Neural-network predictions for possibly hypothetical materials (not simulated directly).

With ML-r2SCAN, we obtain for triclinic La3Ho3ScGa3S15 (space group P-1, no. 2) an electron effective mass m* of 1.44 mₑ.
With ML-r2SCAN+rVV10, we obtain for C19H16F4O (space group P-1) an electron effective mass m* of 7.3 mₑ.
With ML-r2SCAN+rVV10, we obtain for Cs2ZrO3 (space group Cmcm) an electron effective mass m* of 0.72 mₑ.
With ML-r2SCAN, we obtain for Na3IrO4 (space group C2/m) an electron effective mass m* of 14.9 mₑ.
Calculations on monoclinic KNaPaTe3 (space group P2_1/m, no. 11) with ML-r2SCAN+rVV10 yield an electron effective mass m* of 19.5 mₑ.
Calculations on tetragonal Mg3Cr2Zr3O12 (space group I-4, no. 82) with ML-r2SCAN+U yield an electron effective mass m* of 3.2 mₑ.
With ML-r2SCAN, we obtain for CsAl2TlF8 (space group Cm) an electron effective mass m* of 1.25 mₑ.
Calculations on ZrMnO4 (space group P2/c) with ML-r2SCAN+rVV10 yield an electron effective mass m* of 2.37 mₑ.